Note: every value here is a machine-learned estimate of the named method's result; none was calculated or measured. Some random noise has been added.

For reference, the ML-estimated HSE06 defect-pair binding energy for an interstitial Hf atom and As at a site normally held by Sn side by side in litharge-type SnO (remark: all defects neutral) is 2.4 eV.
Evaluating the pair binding energy for the Sr-on-Y substitution and C substituting for O in adjacent positions in the Y2O3 lattice (remark: all defects neutral) with ML-estimated HSE06 gives about 1.15 eV.
Our ML-estimated HSE06 estimate of the pairing energy (isolated neutral defects minus neutral pair, positive if bound) for the Cr_W substitutional defect and the Bi_S substitutional defect on neighbouring sites in monolayer WS2 is 1.20 eV.
We consider Au at an interstitial site as a nearest neighbour of a single Cr interstitial in La2O3, for which the ML-estimated HSE06 pair dissociation energy (energy needed to split the neutral pair into isolated neutral defects) is about 3.6 eV.
The defect binding energy (pair and separate parts all uncharged, positive means bound) obtained with ML-estimated HSE06 for Zr at an interstitial site directly beside a single C interstitial in zinc-blende AlAs is 3.40 eV.
At the ML-estimated HSE06 level, the neutral complex binding energy for As substituting for O directly beside an interstitial Fe atom in bixbyite Sc2O3 is 3.40 eV.
Using ML-estimated HSE06, we find that the binding energy (drop in energy from two distant neutral defects to one neutral pair) for the nearest-neighbour configuration of the Sr_Ge substitutional defect and Co occupying one Ge site in quartz-type GeO2 is 1.5 eV.
For Na at an interstitial site and one Al atom in an interstitial position in adjacent positions in the β-Ga2O3 lattice, ML-estimated HSE06 gives the binding energy (energy released when two neutral defects form a neutral pair) as about 0.6 eV.
The ML-estimated HSE06 number for the neutral complex binding energy of the nearest-neighbour configuration of the N vacancy and the S-on-N substitution in β-Si3N4 is about 1.94 eV.
In the case of one Si atom in place of a host O atom and S at a site normally held by O in adjacent positions in the rhombohedral LaAlO3 lattice, the neutral binding energy (referenced to the two isolated neutral defects, positive if pairing is favoured) from ML-estimated HSE06 is 0.8 eV.
The ML-estimated HSE06 binding energy (drop in energy from two distant neutral defects to one neutral pair) for an extra Ta atom between lattice sites in the first coordination shell of interstitial Zn in bixbyite Sc2O3 is 0.5 eV.
Within ML-estimated HSE06, the defect binding energy (pair and separate parts all uncharged, positive means bound) for an interstitial Mn atom paired with one Sr atom in place of a host La atom at nearest-neighbour distance in rhombohedral LaAlO3 comes to about 4.51 eV.
Within the ML-estimated HSE06 approximation, the binding energy (neutral pair relative to its separate neutral parts, positive if bound) for substitutional Sb on the O site directly beside a single Ti interstitial in α-Al2O3 takes the value 5.5 eV.
Density functional theory with ML-estimated HSE06 puts the binding energy (drop in energy from two distant neutral defects to one neutral pair) for Si at a site normally held by W and a single S interstitial on neighbouring sites in WS2 (P63/mmc) at about 0.4 eV.
Applied to Cr at a site normally held by Al adjacent to H at a site normally held by O in α-Al2O3, ML-estimated HSE06 gives the neutral-pair binding energy (positive when the pair is more stable than its separate neutral parts) as 0.75 eV.
ML-estimated HSE06 | H at a site normally held by P next to the Ba-on-Ga substitution in zinc-blende GaP | complex binding energy (sum of the two neutral formation energies minus that of the neutral pair) | 3.0 eV
With exchange and correlation described by ML-estimated HSE06, the binding energy for a single Fe atom replacing Ga as a nearest neighbour of Te substituting for As in GaAs (F-43m) (remark: all defects neutral) is 0.7 eV.
The predicted neutral complex binding energy for a defect pair in InGaZnO4 (P2/m) with the Nb_i defect next to Ta substituting for Zn, using ML-estimated HSE06, is -0.5 eV.
